Estimated by a model fitted to DFT

| Crystal | System | Theory | Remark | Result |
|---|---|---|---|---|
| polar orthorhombic HfO2 | Fe interstitial with one I atom in place of a host O atom as its nearest neighbour | ML-HSE06 | shallow levels aren't counted | transition level above valence band (+1/-1) 4.97 eV |
| θ-Al2O3 | Nb on the Al sublattice immediately neighbouring substitutional Sr on the Al site | ML-predicted HSE06 | shallow levels aren't counted | ε(+2/+1) above the valence band maximum 0.35 eV |
| c-Si | Co interstitial paired with interstitial H | ML-estimated HSE06 | shallow levels aren't counted | +2/0 level relative to the VBM 0.06 eV |
| bixbyite Y2O3 | sulfur in place of one oxygen atom beside a beryllium atom occupying an yttrium site | ML-HSE06 | shallow levels aren't counted | energy of the +1/-1 transition above the valence band top 2.34 eV |